Machine-learning estimates, not calculations

Task: estimate the ML-predicted HSE06 hybrid DFT result for a pair made of the manganese interstitial and the manganese interstitial (Mn<sub>i</sub>–Mn<sub>i</sub>) in polar orthorhombic hafnia [Pca2<sub>1</sub>].
Answer: binding energy (positive if they attract) (Mn_i(+2) + Mn_i(+2) → Mn_i–Mn_i(+4)) -0.27 eV

Task: estimate the surrogate HSE06 hybrid DFT result for interstitial Cl next to interstitial Cl in wurtzite GaN [P63mc].
Answer: binding energy (positive if they attract) (Fermi level at mid-gap) 0.34 eV

Q: What does ML-estimated HSE06 hybrid DFT give for a pair made of silicon-site germanium and the lithium interstitial (Ge<sub>Si</sub>–Li<sub>i</sub>) in 4H-silicon carbide?
A: The binding energy (positive if they attract) (between neutral defects) is 0.12 eV.

Task: estimate the ML-predicted HSE06 hybrid DFT result for Re on Hf's site next to Y on Zr's site in HfZrO4 [Pc] (an ordered alloy).
Answer: binding energy (positive if they attract) (between neutral defects) 3.41 eV